* Ba3Cu4As4 (Immm, no. 71): ML-r2SCAN predicted energy gap 0.00 eV
* YCu5 deposited on Ge(111): ML-r2SCAN specific interfacial energy 0.15 J/m²
* largely disordered LaCa/a-Al2O3 interface, with 4.5 O/nm² at the interface: ML-r2SCAN (remark: a learned potential made the glass; this method failed a lab check) effective work function 3.11 eV
* AlB3C3 (R-3c, no. 167), temperature: 300 K: ML-r2SCAN κ_lat without phonon-isotope scattering 59 W/(m K)
* Ba0.5Ca0.5Hf0.25Ti0.75O3/K0.5Ag0.5Ta0.25Nb0.75O3 heterostructure on SrTiO3(001): an ML model of a dielectric-dependent hybrid+SOC (remark: this method failed a lab check) conduction-band offset (second layer minus the first layer) -0.53 eV
* bismuth oxyfluoride (BiOF) (P21/c, no. 14), (11-1) surface plane, from the bulk band edges: ML-r2SCAN VBM depth below vacuum 6.01 eV
* ThHfO4 (C2/c, no. 15), (001) surface plane, from the bulk band edges: ML-r2SCAN+U VBM depth below vacuum 6.87 eV
* GaBTe3 (Cc, no. 9), substitutional W on the B site (WB), under the most favorable growth conditions for the defect: ML-r2SCAN+rVV10 with HSE06 band edges (remark: further charges may be stable) ΔH_f (E_F = E_VBM + E_g/2) 2.90 eV